Rough figures, taken from calculations and perturbed at random

formula & space group & system & theory & remark & E$_{bind}$ for (Mg$_\text{Hf}$–Sr$_\text{Hf}$) (q = 0) formed from Mg$_\text{Hf}$ (q = 0) + Sr$_\text{Hf}$ (q = 0) (positive means attraction) [eV] \\
\hline
HfO2 & Pca21 & Mg on Hf's site next to Sr on Hf's site & approximate HSE06 & the host may rearrange around Mg_Hf–Sr_Hf(0); the host may rearrange around Mg_Hf(0) & 2.35 \\